According to ML-DFT-r2SCAN, orthorhombic calcium chromium oxide Ca2CrO4 (space group Pnma) has a me* of 6.2 m0.
At the ML-DFT-r2SCAN level, tetragonal barium cadmium oxide BaCdO2 (space group P4/nmm) shows a me* of 0.32 m0.
At the ML-DFT-r2SCAN level, orthorhombic barium lanthanum zinc oxide BaLa2ZnO5 (space group Pnma) shows a me* of 1.43 m0.
According to ML-r2SCAN+U, orthorhombic FeGaVK3F12 (space group Imma) has a me* of 20.9 m0.
According to ML-DFT-r2SCAN, Ca12MgBe2S15 (space group P63/m) has a me* of 0.73 m0.
According to ML-r2SCAN+rVV10, hexagonal trisodium antimonide (space group P63/mmc) has a me* of 0.126 m0.
According to ML-DFT-r2SCAN, rhombohedral Bi2Yb2CaBa4O14 (space group R-3) has a me* of 15.0 m0.
At the ML-r2SCAN+rVV10 level, BaCuAgMo2Se10 (space group Cmme) shows a me* of 1.61 m0.
According to ML-r2SCAN+rVV10, monoclinic caesium magnesium phosphate (space group P21/m) has a me* of 0.47 m0.
At the ML-DFT-r2SCAN level, rhombohedral C7H9N3S (space group R3) shows a me* of 5.2 m0.
At the ML-r2SCAN+U level, tetragonal VInBr2H (space group P4/mmm) shows a me* of 0.42 m0.
At the ML-DFT-r2SCAN level, cubic Cs4O12Cl (space group Im-3) shows a me* of 3.8 m0.